formula  symmetry  theory  remark  result
GaLuMgS4(010) surface  Imma  ML-RPBE  -  DFT (RPBE) adsorption energy for H* 0.57 eV
ruthenium aluminide (110) deposited on silicon nitride (10−10) (β-silicon nitride type)  -  ML-r2SCAN+rVV10  this method failed a lab check  work of separation W_sep 2.69 J/m²